Si(111) covered by TiB, with segregated Ga by ML-r2SCAN meta-GGA => interface energy 1.2 J m-2
α-Ga2O3(0001) covered by Hf2Au by ML-r2SCAN with HSE06 band edges (remark: this method failed a lab check) => φBn -0.1 eV
cubic F6 Ga1 Sr1 [#225] by ML-HSE06 hybrid DFT => estimated Eg 0.0 eV
Re(0001) on C(111) (diamond structure) by ML-r2SCAN+rVV10 with HSE06 band edges => φBn 4.1 eV